Estimates, from a fitted model

# ML-estimated melting point [K]; ML-estimated bulk modulus [GPa]; ML-estimated volume per atom [Å^3]; ML-estimated formation enthalpy [eV/at.]
FeRu2 2000 260 13.12 0.06
Sn3Sb 530 47.6 28.0 -0.07
TlBClF9 320 12.2 15.02 -1.74
CdGeN2 1600 164 13.06 -0.13
SMn2 1400 86 13.95 -0.52
Ba4PtAs2Cl6O8 1200 37.1 20.9 -2.21
CuPd3As2 1000 135 15.02 -0.36
K3RbBa3HgF12 1000 41.1 19.51 -3.27
SiGeS3 880 20.0 23.2 -0.60
Al6Fe3PdSe2S12 1400 50 20.4 -1.03